# Output of a DFT surrogate for materials that may not exist (not simulated directly)

[ML-r2SCAN+rVV10] TiCaAuSb [F-43m, no. 216] (remark: without LO-TO splitting): top zone-centre optical mode = 204 cm⁻¹
[ML-r2SCANh] Ga3NbSe4 [P-43m, no. 215] (remark: without LO-TO splitting): top zone-centre optical mode = 298 cm⁻¹
[ML-r²SCAN] Bi9VO16 [P4/n, no. 85] (remark: without LO-TO splitting): top zone-centre optical mode = 786 cm⁻¹
[ML-r²SCAN] Y2HfO5 [C2/m, no. 12] (remark: without LO-TO splitting): top zone-centre optical mode = 742 cm⁻¹